Estimates for ideal, clean interfaces

estimated r2SCAN+rVV10 run on R-3m Th3N4(0001) on P-3m1 MgBe2N2(0001) finished: work of separation W_sep = 0.8 J m⁻²
estimated r2SCAN+rVV10 run on trigonal Ta₂C (011̄1) grown on orthorhombic InS (010) (remark: this method failed a lab check: work of separation) finished: work of separation W_sep = 2.7 J m⁻²
estimated r2SCAN+rVV10 run on orthorhombic VB (111) grown on tetragonal Ir₃Si (001) finished: work of separation W_sep = 5.7 J m⁻²
estimated r2SCAN+rVV10 run on tetragonal PrOCl (001) grown on cubic Ge (111) finished: work of separation W_sep = 0.3 J m⁻²